These calculated values have been blurred a little, so none is exact.

Based on approximate HSE06, the (2-/3-) level relative to the valence band maximum for a substitutional Ga impurity at the Si site complexed with a substitutional Mg impurity at the Si site in α-quartz silicon dioxide (remark: Ga_Si–Mg_Si(-3) may not be converged) is estimated at 4.37 eV.
For a substitutional La impurity at the Hf site complexed with H at an interstitial site in baddeleyite-type hafnia, approximate HSE06 gives the (+/0) level's depth below the conduction band minimum as 5.42 eV.
The table lists the approximate HSE06 (2-/3-) level's depth below the conduction band minimum for a substitutional Ca impurity at the Hf site complexed with a substitutional Ta impurity at the Hf site in monoclinic hafnia (P2_1/c) as about -0.21 eV.
Approximate r2SCAN+rVV10 with HSE06 band edges predicts the ΔEc (Mg2NF relative to CaPtO3) for the Mg2NF(001) (I4_1/amd)/CaPtO3(010) (Cmcm) interface to be about 1.6 eV.
Approximate PBE0 puts the (-/2-) level relative to the valence band maximum for a substitutional B impurity at the Al site complexed with a substitutional Zr impurity at the Al site in wurtzite aluminum nitride (remark: some electrons of B_Al–Zr_Al(-2) may be the host's own) at about 5.97 eV.
System: a substitutional Sr impurity at the Hf site complexed with a substitutional Y impurity at the Hf site in HZO (Pc, long-range-ordered alloy); functional: approximate r2SCAN; (-/3-) level relative to the valence band maximum: 0.6 eV.
If approximate r2SCAN is used for interstitial As diffusion in wurtzite gallium(III) nitride (charge state -1) (remark: In r2SCAN a form with the displaced host atom further from the guest, or the host further rearranged, lies up to 0.3 eV below the lowest compact form), the resulting upper limit of the migration energy for three-dimensional diffusion is about 2.04 eV.
